formula & symmetry & method & bulk modulus [GPa] \\
\hline
YHf2SiC & #63 & ML-DFT (r2SCAN) & 133 \\
YSc7B16 & #191 & ML-DFT (r2SCAN) & 195 \\
Y2Sc2SO & Imm2 & ML-r2SCAN+rVV10 & 79 \\
FeNi5Pd7 & #194 & ML-DFT (r2SCAN) & 188 \\
AlInIrSn & #131 & ML-r2SCAN+rVV10 & 109 \\
CaGaAl & #12 & ML-DFT (r2SCAN) & 55 \\
ZrVSbAs & #187 & ML-DFT (r2SCAN) & 100 \\
CuZn3Ge2 & #156 & ML-DFT (r2SCAN) & 82 \\
Zr5Ru4Al & P4/mmm & ML-DFT (r2SCAN) & 166 \\
Rb2Sr3O4 & R-3m & ML-r2SCAN+rVV10 & 54 \\
SrBeOS & #62 & ML-DFT (r2SCAN) & 70 \\
Fe2Tc2OF9 & #2 & ML-r2SCAN+U & 73 \\